| Formula | Space group | Case | Theory | E_f [eV] |
|---|---|---|---|---|
| Sr3Al2N4 | Pnna, no. 52 | neutral Sr vacancy (V_Sr), Sr-rich limit | ML-DFT (r2SCAN) | 4.59 |
| Cr2ReGeRuO10 | P-1, no. 2 | neutral O vacancy (V_O), O-rich limit | ML-r2SCAN+U | 4.19 |
| MgV2O3 | R-3m, no. 166 | neutral Mg vacancy (Vac_Mg), Mg-rich limit | ML-DFT (r2SCAN) | 2.45 |
| Zr3SiC2 | P63/mmc, no. 194 | neutral C vacancy (V_C), C-rich limit | ML-DFT (r2SCAN) | 2.52 |
| RbNb3Te3 | P63/m, no. 176 | neutral Te vacancy (V_Te), Te-rich limit | ML-r2SCAN+rVV10 | 3.51 |
| YMn2SiO | Cmcm, no. 63 | neutral Si vacancy (V_Si), Si-rich limit | ML-DFT (r2SCAN) | 2.82 |
| Y3Te2Ni2 | C2/m, no. 12 | neutral Ni vacancy (V_Ni), Ni-rich limit | ML-DFT (r2SCAN) | 0.47 |
| YInGa2S6 | C2/c, no. 15 | neutral S vacancy (V_S), S-rich limit | ML-r2SCAN+D4 | 2.39 |
| C2O2F6 | C2, no. 5 | neutral O vacancy (V_O), O-rich limit | ML-DFT (r2SCAN) | 2.06 |
| Mn3Se4 | R-3m | neutral Se vacancy, Se-rich | ML-r2SCAN+rVV10 | 1.67 |
| AgCuCdSiHgSe3 | P1, no. 1 | neutral Cu vacancy (V_Cu), Cu-rich limit | ML-r2SCAN+rVV10 | 0.28 |
| SrBiPtO6 | P312, no. 149 | neutral Pt vacancy (V_Pt), Pt-rich limit | ML-DFT (r2SCAN) | 5.25 |
| TmZn3Al2 | P4/mmm, no. 123 | neutral Zn vacancy (V_Zn), Zn-rich limit | ML-DFT (r2SCAN) | 0.59 |
| Lu4Si9O3N14 | Cm | neutral Lu vacancy, Lu-rich | ML-DFT (r2SCAN) | 10.04 |
| NaFeMoO5 | P3m1 | neutral O vacancy, O-rich | ML-r2SCAN+U | 3.15 |
| VRuPd | Cmc21, no. 36 | neutral Pd vacancy (Vac_Pd), Pd-rich limit | ML-DFT (r2SCAN) | 1.91 |